Estimates for ideal, clean interfaces

According to ML-r2SCAN+rVV10, hexagonal Nb3Se4 (11-20) on top of hexagonal cadmium selenide (10-10) (remark: this method failed a lab check: work of separation) has a work of separation of 0.6 J/m².

According to ML-r2SCAN+rVV10, α-Ga (001) on top of monoclinic zirconium triselenide (001) (remark: this method failed a lab check: work of separation) has a work of separation of 0.7 J/m².

According to ML-r2SCAN+rVV10, cubic K2Pt (111) on top of indium monoselenide (0001) (P-6m2) has a work of separation of 0.3 J/m².

At the ML-r2SCAN+rVV10 level, anti-Ruddlesden-Popper Ca4P2O (001) on top of cubic calcium selenide (100) shows a work of separation of 0.6 J/m².

According to ML-r2SCAN+rVV10, hexagonal magnesium telluride (10-10) on top of orthorhombic tin sesquisulfide (001) has a work of separation of 0.3 J/m².

According to ML-r2SCAN+rVV10, Pna21 ZnSiN2(010) on P4/mmm Ca3BN3(110) has a work of separation of 1.9 J/m².

At the ML-r2SCAN+rVV10 level, orthorhombic RbO (001) on top of cubic lithium selenide (110) shows a work of separation of 0.2 J/m².

According to ML-r2SCAN+rVV10, cubic ZrRu (111) on top of tetragonal magnesium silicon arsenide (100) (remark: this method failed a lab check: work of separation) has a work of separation of 3.6 J/m².

At the ML-r2SCAN+rVV10 level, AgMg(110) on HfC(001) (rock salt structure) (remark: this method has passed no lab check, and failed one on pairs that react) shows a work of separation of 1.7 J/m².

At the ML-r2SCAN+rVV10 level, hexagonal BaAg5 (10-10) on top of tetragonal zirconium dihydride (101) shows a work of separation of 1.5 J/m².

At the ML-r2SCAN+rVV10 level, V-terminated vanadium aluminum carbide (0001) with a palladium (001) overlayer (remark: this method has passed no lab check, and failed one on pairs that react) shows a work of separation of 5.2 J/m².

According to ML-r2SCAN+rVV10, 4H-type silicon carbide (11−20) with a rhenium (0001) overlayer (remark: this method failed its lab check) has a work of separation of 4 J/m².

According to ML-r2SCAN+rVV10, bcc tantalum (110) on top of tetragonal SrGa4 (101) has a work of separation of 3.2 J/m².

According to ML-r2SCAN+rVV10, cubic ZrIr3 (110) on top of cubic barium stannate (100) (remark: this method failed a lab check: work of separation) has a work of separation of 2.6 J/m².

According to ML-r2SCAN+rVV10, cubic ScPd3 (100) on top of tetragonal cobalt distannide (110) has a work of separation of 2.6 J/m².

At the ML-r2SCAN+rVV10 level, hexagonal YGa2 (10-11) on top of hexagonal tungsten diboride (0001) shows a work of separation of 3.6 J/m².